Throughout this document, values are a machine-learned model's estimates of what the named functional would produce, not calculations or measurements. Some random noise has been added.

The segregation energy per dopant atom for substitutional Te at the interface of Ge (110) with an overlayer of NiSi (remark: an idealized interface), according to estimated DFT-r2SCAN, is -2.20 eV.
Note on a single F interstitial sitting between the NiAl film and the Si (110) surface (remark: an idealized interface): segregation energy (final minus initial energy as the dopant leaves the semiconductor interior for the best interface site) with estimated DFT-r2SCAN is -0.9 eV.
Turning to Mo at an interstitial site at the buried interface of Mo-covered Si (110) (remark: an idealized interface), the estimated DFT-r2SCAN segregation energy amounts to about -2.8 eV.
The estimated DFT-r2SCAN functional places the interface segregation energy (lowest-energy interface site minus semiconductor bulk site) for a single H interstitial at the interface of VCoSi on Si (111) (remark: an idealized interface) at -1.56 eV.
In the estimated DFT-r2SCAN description of an interface between NbAu₂ and Si (100) containing an extra Co atom between lattice sites (remark: an idealized interface), the segregation energy is about -1.14 eV.
Estimated DFT-r2SCAN | the Cr_i defect placed at the VGe₂-on-Si (111) interface (remark: an idealized interface) | segregation energy (final minus initial energy as the dopant leaves the semiconductor interior for the best interface site) | -2.6 eV
[estimated DFT-r2SCAN] The interfacial dopant segregation energy for the Sb_Si substitutional defect at the plane of contact between NbPt₂ (relaxed from COD 1523673) and Si (111) (remark: an idealized interface) is about -1.2 eV.
This section concerns an interstitial Ti atom at the buried interface of NbAl₃-covered Si (100) (remark: an idealized interface), whose segregation energy (dopant energy at the best interface site minus that inside the semiconductor) in estimated DFT-r2SCAN is -1.8 eV.
